Estimated by a model fitted to DFT

According to ML-predicted DFT-HSE06, C on Ga's site next to interstitial Li in wurtzite GaN (P63mc) (remark: shallow levels aren't counted) has an ε(0/+1) − Ev of 2.9 eV.
At the ML-DFT-HSE06 level, a carbon–molybdenum defect pair (C_Be–Mo_Be) in bromellite (beryllium monoxide) shows a pairing energy (positive means attraction) for C_Be[0] + Mo_Be[+1] ⇌ (C_Be-Mo_Be)[+1] of 1.34 eV.
According to surrogate DFT-HSE06, a hafnium–lithium defect pair (Hf_Ti–Li_Sr) in tetragonal strontium titanium oxide has a pairing energy (positive means attraction) for Fermi level at the host's own trapped hole's level of 0.2 eV.
At the ML-DFT-HSE06 level, a manganese–oxygen defect pair (Mn_i–O_i) in elemental silicon-I shows a pairing energy (positive means attraction) for Fermi energy at the valence band edge of 0.62 eV.
According to ML-DFT-HSE06, Al on Ga's site next to N on O's site in beta-Ga2O3 (C2/m) has a pairing energy (positive means attraction) for Al_Ga[0] + N_O[+1] ⇌ (Al_Ga-N_O)[+1] of -0.15 eV.
At the ML-predicted DFT-HSE06 level, a scandium–vacancy defect pair (Sc_Si–V_Si) in β-trisilicon tetranitride (#176) shows a pairing energy (positive means attraction) for neutral defects of 1.75 eV.
According to surrogate DFT-HSE06, Ga on Si's site next to Lu on C's site in 4H-SiC (P63mc) has a pairing energy (positive means attraction) for Fermi energy at mid-gap of 1.01 eV.
According to ML-estimated DFT-HSE06, a silver–phosphorus defect pair (Ag_B–P_As) in cubic boron monoarsenide has a pairing energy (positive means attraction) for Fermi energy at the conduction band edge of 0.47 eV.
According to ML-estimated DFT-HSE06, a bromine–iron defect pair (Br_O–Fe_i) in alpha-quartz silicon(IV) oxide (#154) has a pairing energy (positive means attraction) for Br_O[−1] + Fe_i[0] ⇌ (Br_O-Fe_i)[−1] of 0.66 eV.
According to surrogate DFT-HSE06, a gallium–phosphorus defect pair (Ga_Si–P_N) in disilicon dinitride oxide (#36) has a pairing energy (positive means attraction) for Ga_Si[−1] + P_N[0] ⇌ (Ga_Si-P_N)[−1] of 0.12 eV.
At the ML-predicted DFT-HSE06 level, a substitutional Sn impurity adjacent to a substitutional Mn impurity in carbon (Fd-3m, No. 227) (remark: shallow levels aren't counted) shows an ε(−1/0) − Ev of 3.85 eV.
At the ML-estimated DFT-HSE06 level, a silicon–strontium defect pair (Si_Al–Sr_Al) in 2H-aluminium nitride (remark: shallow levels aren't counted) shows an ε(0/+1) − Ev of 0.87 eV.
According to ML-DFT-HSE06, a niobium–manganese defect pair (Nb_Sn–Mn_i) in rutile tin(IV) oxide (#136) (remark: shallow levels aren't counted) has an ε(+2/+3) − Ev of 1.66 eV.
According to ML-predicted DFT-r2SCAN, zinc-vacancy-assisted migration of zinc-site iron in zinc-blende ZnSe (#216) (q=-1) has a migration barrier of 1.34 eV.
According to estimated DFT-HSE06, Mn on Al's site next to P on Al's site in alpha-Al2O3 (R-3c) has a pairing energy (positive means attraction) for Mn_Al[+1] + P_Al[+2] ⇌ (Mn_Al-P_Al)[+3] of -0.52 eV.
According to estimated DFT-HSE06, a gallium–strontium defect pair (Ga_Si–Sr_Si) in hafnon (hafnium(IV) silicate) has a pairing energy (positive means attraction) for Ga_Si[−1] + Sr_Si[0] ⇌ (Ga_Si-Sr_Si)[−1] of 0.39 eV.
According to ML-predicted DFT-HSE06, a carbon–antimony defect pair (C_Si–Sb_Zr) in zirconium(IV) silicate (#141) (remark: shallow levels aren't counted) has an Ec − ε(+1/+2) of 6.09 eV.
At the estimated DFT-HSE06 level, a carbon–fluorine defect pair (C_N–F_N) in h-boron nitride shows a pairing energy (positive means attraction) for C_N[−1] + F_N[0] ⇌ (C_N-F_N)[−1] of 0.73 eV.
At the surrogate DFT-HSE06 level, a bismuth–potassium defect pair (Bi_Ge–K_i) in diamond-cubic germanium shows a pairing energy (positive means attraction) for Fermi energy at the conduction band edge of 0.02 eV.
At the estimated DFT-HSE06 level, an indium–antimony defect pair (In_Sc–Sb_Sc) in cubic scandium(III) oxide shows a pairing energy (positive means attraction) for In_Sc[0] + Sb_Sc[+2] ⇌ (In_Sc-Sb_Sc)[+2] of 0.09 eV.
According to ML-DFT-HSE06, a fluorine–lithium defect pair (F_O–Li_La) in hexagonal lanthanum(III) oxide has a pairing energy (positive means attraction) for F_O[−1] + Li_La[−2] ⇌ (F_O-Li_La)[−3] of 0.26 eV.
According to estimated DFT-HSE06, an aluminum–iron defect pair (Al_Hf–Fe_i) in monoclinic hafnium dioxide (#14) has a pairing energy (positive means attraction) for Al_Hf[−1] + Fe_i[0] ⇌ (Al_Hf-Fe_i)[−1] of 0.66 eV.
According to ML-estimated DFT-HSE06, a sodium–vacancy defect pair (Na_Ga–V_As) in ZB gallium monoarsenide has a pairing energy (positive means attraction) for Na_Ga[−2] + V_As[+1] ⇌ (Na_Ga-V_As)[−1] of 1.65 eV.
According to ML-estimated DFT-HSE06, a magnesium–hydrogen defect pair (Mg_Al–H_i) in cubic aluminium arsenide has a pairing energy (positive means attraction) for Fermi energy at the conduction band edge of -0.34 eV.
At the ML-DFT-HSE06 level, B on Si's site next to Pt on Ge's site in zinc-blende SiGe (F-43m) (an ordered alloy) shows a pairing energy (positive means attraction) for B_Si[−1] + Pt_Ge[+1] ⇌ (B_Si-Pt_Ge)[0] of 0.47 eV.
At the surrogate DFT-HSE06 level, a tantalum–vacancy defect pair (Ta_Ca–V_Ca) in fluorite calcium difluoride (remark: shallow levels aren't counted) shows an ε(−2/−1) − Ev of 8.63 eV.
According to estimated DFT-HSE06, Be on W's site next to Cd on W's site in 2H-WS2 (P63/mmc) (remark: shallow levels aren't counted) has an ε(−3/−2) − Ev of 1.18 eV.
At the surrogate DFT-r2SCAN level, yttrium-vacancy-assisted migration of yttrium-site hafnium in rhombohedral yttrium oxide fluoride (#166) (q=-2) shows a migration barrier of 3.33 eV.
At the ML-predicted DFT-HSE06 level, a calcium–magnesium defect pair (Ca_Ge–Mg_Ge) in rutile germanium oxide (#136) shows a pairing energy (positive means attraction) for Fermi energy at the conduction band edge of -1.66 eV.
According to ML-estimated DFT-HSE06, Cl on O's site next to a vacancy of O in bixbyite In2O3 (Ia-3) has a pairing energy (positive means attraction) for Cl_O[+1] + V_O[+1] ⇌ (Cl_O-V_O)[+2] of -0.23 eV.
According to ML-predicted DFT-HSE06, a hafnium–chromium defect pair (Hf_Zr–Cr_i) in monoclinic zirconium oxide (#14) (remark: shallow levels aren't counted) has an ε(−1/0) − Ev of 4.78 eV.